Calculated results with some random noise added

| Formula | Space group | System | Functional | Binding energy of the complex (positive = bound) for Al_Hf⁰ + Y_Hf⁰ → (Al_Hf–Y_Hf)⁰ [eV] |
|---|---|---|---|---|
| HfO2 | Pca21 | Al on Hf's site next to Y on Hf's site | approximate HSE06 | 1.32 |